At the ML-r2SCAN level, Hf10Ta3V2W15 (P6_3mc, #186) shows an intraband plasma frequency of 3.05 eV. According to ML-r2SCAN, Zr3Mn2Sb (P4/mmm) has an intraband plasma frequency of 3.06 eV. At the ML-r2SCAN level, La6CuIr2Au (Pm, #6) shows an intraband plasma frequency of 2.06 eV. According to ML-r2SCAN, Y2VPt4Sn3 (P-4m2, #115) has an intraband plasma frequency of 2.31 eV. According to ML-r2SCAN, SeCrCuAs3 (Cmcm, #63) has an intraband plasma frequency of 2.86 eV. At the ML-r2SCAN+rVV10 level, Ba2InBiRh (P2_1/m, #11) shows an intraband plasma frequency of 2.25 eV. According to ML-r2SCAN, In5Pt2Ti (I4/mcm, #140) has an intraband plasma frequency of 3.31 eV. According to ML-r2SCAN, TiPt9As2 (P4/mmm, #123) has an intraband plasma frequency of 2.78 eV. At the ML-r2SCAN level, Y9ZnIn16Ag2Pd8 (P1, #1) shows an intraband plasma frequency of 2.82 eV. According to ML-r2SCAN, Mo2AlSi (Cmcm, #63) has an intraband plasma frequency of 3.82 eV. At the ML-r2SCAN level, Y4MgTi2Ni6 (R-3m) shows an intraband plasma frequency of 2.80 eV. According to ML-r2SCAN, Ta3Mn3FeSb4W (Pmm2, #25) has an intraband plasma frequency of 1.88 eV. At the ML-r2SCAN level, Y3MgIn3Cu2Pt3 (F-43m) shows an intraband plasma frequency of 4.44 eV. According to ML-r2SCAN, ZrIn2CuPt2 (P4/mmm, #123) has an intraband plasma frequency of 5.16 eV. At the ML-r2SCAN level, Ti3Te (P4/mmm, #123) shows an intraband plasma frequency of 3.13 eV. At the ML-r2SCAN level, CaRh2Al2B (P4/mmm) shows an intraband plasma frequency of 3.99 eV. According to ML-r2SCAN+U+rVV10, Li5MnFe8 (Cmmm, #65) has an intraband plasma frequency of 3.37 eV. At the ML-r2SCAN level, LaAu3 (I4/mmm, #139) shows an intraband plasma frequency of 4.60 eV. According to ML-r2SCAN, TiCu4Sn2P3Au2 (P-3m1, #164) has an intraband plasma frequency of 4.12 eV. At the ML-r2SCAN level, YScPd2Ga4 (Amm2, #38) shows an intraband plasma frequency of 4.13 eV. At the ML-r2SCAN level, SrMg5Si2 (Immm, #71) shows an intraband plasma frequency of 2.29 eV. According to ML-r2SCAN, Ba7LaMg4Ga16Sn12 (P-4m2, #115) has an intraband plasma frequency of 3.44 eV. According to ML-r2SCAN, Co4MnSe8 (F-43m, #216) has an intraband plasma frequency of 1.62 eV. According to ML-r2SCAN, Pt6ZnAl (R3, #146) has an intraband plasma frequency of 3.68 eV. At the ML-r2SCAN level, YAg2Al5 (Immm, #71) shows an intraband plasma frequency of 4.72 eV. At the ML-r2SCAN, from the Fermi surface level, InHf3 (P6_3/mmc, #194) shows a ⟨ħω_p⟩ of 2.95 eV. At the ML-r2SCAN level, Pd12Ru6Zn (Im-3, #204) shows an intraband plasma frequency of 3.36 eV. According to ML-r2SCAN, Ba5Sr4 (I4/mmm, #139) has an intraband plasma frequency of 1.59 eV. At the ML-r2SCAN level, RhAl8 (Pca2_1, #29) shows an intraband plasma frequency of 5.32 eV. According to ML-r2SCAN, Ta4NbRu5 (P4/mmm, #123) has an intraband plasma frequency of 4.94 eV. At the ML-r2SCAN level, La2Pt3ZnNb4 (P-4m2, #115) shows an intraband plasma frequency of 3.19 eV. According to ML-r2SCAN+rVV10, Ca3YBi2 (Immm, #71) has an intraband plasma frequency of 2.21 eV.